Rh₇Zn₂MgY₆ (P6₃/mmc, #194) by ML-r2SCAN → reflection dip wavelength λ_dip 529 nm
CaPt₄Ge₂Al (Cm, #8) by ML-r2SCAN → reflection dip wavelength λ_dip 507 nm
Zn₈Ca₃ (Immm, #71) by ML-r2SCAN → reflection dip wavelength λ_dip 503 nm
ZnAu₆Ca (P4/mmm, #123) by ML-r2SCAN → reflection dip wavelength λ_dip 454 nm
Fr3Bi2 (R-3m) by ML-r2SCAN+rVV10 → reflection dip wavelength λ_dip 554 nm
Ga₂CuMg (P4/mmm, #123) by ML-r2SCAN → reflection dip wavelength λ_dip 585 nm
MgAl₂SiO (P4/mmm, #123) by ML-r2SCAN → reflection dip wavelength λ_dip 511 nm
Sn₂PbSe₃ (P-3m1, #164) by ML-r2SCAN+rVV10 → reflection dip wavelength λ_dip 521 nm
NbNi2Al3 (I4/mmm) by ML-r2SCAN → reflection dip wavelength λ_dip 464 nm
CaGeBi₂ (P4/nmm, #129) by ML-r2SCAN+rVV10 → reflection dip wavelength λ_dip 483 nm
Mg3PdAu3Si2 (P-62m) by ML-r2SCAN → reflection dip wavelength λ_dip 468 nm
InZn₂Au₄Nb (R-3m, #166) by ML-r2SCAN → reflection dip wavelength λ_dip 567 nm
MnCoNi2Ge2 (P-3m1) by ML-r2SCAN → reflection dip wavelength λ_dip 462 nm
Ag₂Cd₃Sr₅ (Immm, #71) by ML-r2SCAN → reflection dip wavelength λ_dip 578 nm
PdY₂Se (Cmcm, #63) by ML-r2SCAN → reflection dip wavelength λ_dip 434 nm
NiScBaSi₃ (Fmmm, #69) by ML-r2SCAN → reflection dip wavelength λ_dip 473 nm